Estimates for ideal, clean interfaces

According to ML-estimated r²SCAN+rVV10, the MgGeP<sub>2</sub>(001) (I-42d)/SrS<sub>2</sub>(112) (I4/mcm) interface has a work of separation of 0.93 J/m².

According to ML-estimated r²SCAN+rVV10, I4/mmm In(101) on Fddd TiSi2(111) has a work of separation of 1.22 J/m².

At the ML-estimated r²SCAN+rVV10 level, the TaN(10-10) (P-6m2)/BaTiO<sub>3</sub>(110) (P4mm) interface (remark: this method failed a lab check: work of separation) shows a work of separation of 1.34 J/m².

At the ML-estimated r²SCAN+rVV10 level, the Pd<sub>3</sub>Te<sub>2</sub>(021) (Cmcm)/PtCoO<sub>2</sub>(0001) (R-3m) interface shows a work of separation of 3.75 J/m².